1. monoclinic Al3 N14 P3 Si1 Zn7 (Pc, no. 7): ML-DFT (r2SCAN) effective mass of the hole polaron 2.08 m_e
2. tetragonal H2 Mn1 O3 (I4_1/amd, no. 141): ML-r²SCAN+rVV10 total magnetic moment per atom 0.000 μ_B/atom
3. Ca2SrAu2Ga2 (R-3m): ML-DFT (r2SCAN) 450 nm reflectance 51.1 %
4. orthorhombic Ag3 Fe3 Ga2 (Immm, no. 71): ML-DFT (r2SCAN) spin polarization P at the Fermi energy -25 %
5. cubic ordered Ca0.5Sr0.5B6 (Fm-3m, no. 225): ML-DFT (r2SCAN) density of states at the Fermi level 0.0104 per eV per atom
6. triclinic Ga2 Mg1 O2 Te2 (P1, no. 1): ML-DFT (r2SCAN) maximum longitudinal piezoelectric stress coefficient 0.48 C/m²
7. rhombohedral Mn2 Nb1 S6 (R-3, no. 148): ML-r²SCAN+rVV10 estimated band gap with SOC 0.00 eV
8. orthorhombic N3 Sr2 V1 (Cmce, no. 64), point defect La_Sr, Δμ at the growth limit of lowest defect ΔHf: ML-r²SCAN with HSE06 band edges (remark: further charges may be stable) defect formation energy of the +1 charge state for EF at the valence band edge -2.25 eV
9. trigonal Bi1 O6 Pb1 Sb1 (P-31c, no. 163), temp. 300 K: ML-DFT (r2SCAN) lattice component of thermal diffusivity 1.67 mm²/s
10. tetragonal Ba3 Fe1 Nb1 O5 Se6 Sn2 (I-4m2, no. 119), (310) face, from the bulk band edges: ML-DFT (r2SCAN) conduction band minimum below the vacuum level 4.05 eV
11. Rb3CuO2F2 (Immm): ML-r²SCAN and r²SCAN+rVV10 wavenumber of the highest-lying longitudinal polar phonon 738 cm^-1
12. Ba5Sb2AsPd (R-3), at 300 K: ML-r²SCAN+rVV10 phonon thermal conductivity for a grain size of 100 nm 0.63 W/m·K
13. tetragonal Mn4 Ni1 Si8 (I4/mmm, no. 139), (110) face: ML-DFT (r2SCAN) mean in-plane tensile surface stress 1.92 N/m
14. tetragonal Cu2 Si1 Zn1 (I4mm, no. 107): ML-DFT (r2SCAN) hyperbolic spectral bandwidth Δ(ħω) 0.000 eV
15. C2H6O6P2Pu (P21/c): ML-r²SCAN+rVV10 magnetization 0.246 T
16. Ge2SnF8 (C2/m): ML-r²SCAN+rVV10 estimated aV (lowest direct gap) 1.37 eV
17. ZnCdSe (Zn content 37.5%)/Al0.875Ga0.125As0.3125P0.6875, strained to Ge (110): ML-HSE06 + SOC estimated Eg(Zn0.375Cd0.625Se) 1.57 eV
18. Ru(0001) [P6_3/mmc]/CaO(100) [Fm-3m] interface, fit 2: ML-r²SCAN+rVV10 with HSE06 band edges (remark: this method failed a lab check) p-type SBH 2.76 eV
19. Al2GaAs3 (I-4m2): ML-DFT (r2SCAN) r2SCAN gap without SOC 1.69 eV
20. orthorhombic Al5 Y6 Zn1 (Cmmm, no. 65): ML-DFT (r2SCAN) spin-orbit-corrected cohesive energy E_coh 4.07 eV per atom
21. Ti3Sb on GaN(000-1): ML-r²SCAN with HSE06 band edges (remark: this method failed a lab check) p-type SBH 2.80 eV
22. triclinic B2 Fe1 S6 Ti1 (P-1, no. 2): ML-r²SCAN+U highest magnetic moment on any atom 3.62 μ_B
23. tetragonal B1 Rh1 Y2 (P4/mmm, no. 123): ML-DFT (r2SCAN) transverse elastic wave velocity vt 2.53 km/s
24. orthorhombic Mn2 P1 (Pnma, no. 62): ML-DFT (r2SCAN) ρλ figure of merit along the worst transport axis 41.5 ×10⁻¹⁶ Ω m²